Surrogate-model predictions

ML-r²SCAN with HSE06 band edges run on LaGe/CdS(10-10) Schottky junction (remark: this method failed a lab check) finished: electron barrier height = -0.21 eV
ML-r2SCAN run on Zr5CuSn3 in P63/mcm finished: estimated energy band gap = 0.00 eV
an ML model of a dielectric-dependent hybrid + spin-orbit coupling run on interface of Pb0.5Sr0.5HfO3 with BaGe0.25Hf0.75O3, strained to SrTiO3 (001) (remark: this method failed a lab check) finished: valence band offset (Sr0.5Pb0.5HfO3 relative to BaHf0.75Ge0.25O3) = 1.26 eV
ML-r²SCAN+rVV10 run on TlAg2PS4 in I222, (031) surface plane finished: surface energy per unit area = 0.35 J/m²
ML-r2SCAN run on ZnGa2GeN4 in Cmc21 finished: electronic contribution to the dielectric constant from r2SCAN = 5.61
ML-GW (G0W0@r²SCAN) run on BeSn2CN2 in Cmc21 finished: estimated energy band gap = 1.99 eV
ML-HSE06, on the structure from r²SCAN run on BaMn6Ga2As2O15 in Pmmm finished: electronic dielectric constant = 3.67
ML-r²SCAN+rVV10 run on TlErTe2 in P-3c1, temp. 300 K finished: phonon thermal conductivity of the isotopically pure crystal = 1.10 W/m-K
ML-r²SCAN+rVV10 with HSE06 band edges run on P-3m1 La2O3(0001) contacted by P-6m2 WN(10-12) (remark: this method failed a lab check) finished: electron barrier height = 1.57 eV
ML-r²SCAN with hybrid band edges run on amorphous GaTaO4/Ge heterojunction (remark: a learned potential made the glass; this method failed a lab check) finished: conduction band offset (GaTaO4 relative to Ge) = 1.82 eV
ML-r2SCAN run on Rb2HgGeO4 in Pmn21 finished: ΔH_f = -1.49 eV atom⁻¹
ML-r²SCAN+U+rVV10 run on Rb2WBr2Cl4 in I4/mmm finished: electron effective mass = 3.4 m_0
ML-r²SCAN+rVV10 with HSE06 band edges run on R-3m KLaS2(10-14) contacted by Fm-3m Al(100), coincidence cell 4 (remark: this method failed a lab check) finished: electron barrier height = 0.94 eV
ML-r²SCAN, quasi-harmonic to first order run on CuMn2AlO6 in C2/m finished: r²SCAN orientation-averaged coefficient of linear thermal expansion at 300 K = 7.7 ppm/°C
ML-r²SCAN+rVV10 run on amorphous In83Cr17 oxide (remark: a learned potential made the glass) finished: per-atom formation energy = -1.93 eV atom⁻¹
ML-RPBE run on CdNb39Bi39O in Pm, (10-1) surface plane finished: RPBE adsorption energy of O = -0.92 eV
ML-r2SCAN run on Hg3SeS2 in C2 finished: electronic dielectric constant = 7.83
ML-r²SCAN+rVV10 run on Ca3MgTi2O8 in C2/c finished: estimated energy band gap = 4.09 eV
ML-r2SCAN run on LaSi2/F-terminated diamond(110) Schottky junction finished: specific interface energy γ_i = -4.70 J/m²
an ML model of the study of adsorption in HSE06 (starting from r²SCAN's structures) run on BaTi8NbSn26AlO5 in I4mm, (001) surface plane finished: COOH adsorption energy (HSE06) = -0.55 eV
ML-r²SCAN+rVV10 with HSE06 band edges run on P63/mmc InGaO3(0001) on F-43m InP(111)B finished: valence band offset (InGaO3 relative to InP) = -2.62 eV
ML-r²SCAN+rVV10 run on C16H22Fe3Bi2O20As4 in P-1 finished: rigidity modulus = 11.9 GPa
ML-r²SCAN with HSE06 band edges run on Cd2SnGeP4 in I-4, Na on Sn's site, in the growth that favours it most (remark: further charges may be stable) finished: formation energy for E_F in the middle of the band gap = 2.43 eV
ML-r2SCAN run on amorphous Ag0.09Sb0.5Te0.41 (remark: a learned potential made the glass) finished: ε(0) = 41.8
ML-r2SCAN run on Y3PO6 in R-3 finished: estimated energy band gap = 3.18 eV
ML-r²SCAN, quasi-harmonic to first order run on Mg3Cd4Hg8S15 in R3m finished: r²SCAN orientation-averaged coefficient of linear thermal expansion at 300 K = 4.1 ppm/°C
ML-HSE06 + spin-orbit coupling run on interface of GaAs with Zn0.5625Cd0.3125Mg0.125Se, strained to GaAs0.75P0.25 (001) (remark: this method failed a lab check) finished: valence band offset (GaAs relative to Zn0.5625Cd0.3125Mg0.125Se) = 0.89 eV
ML-r²SCAN+rVV10 run on KLi14Ca12Sb10As3 in C2/c finished: K_0 = 39.0 GPa
ML-r²SCAN+rVV10 run on amorphous Nb0.7Na0.2Zr0.1O2.05 (remark: a learned potential made the glass) finished: elastic modulus (E) = 66 GPa
ML-r2SCAN run on amorphous magnesium oxynitride (N/(N+O) = 0.37) (remark: a learned potential made the glass) finished: estimated E_gap (incl. tail states) = 2.00 eV
ML-HSE06 run on GdF3 in R-3c, (10-14) surface plane, from the bulk band edges finished: E_vac − E_VBM = 10.94 eV
ML-r²SCAN+rVV10 run on 2L-GeF4 (remark: this method failed a lab check) finished: interlayer separation energy = 0.318 J/m²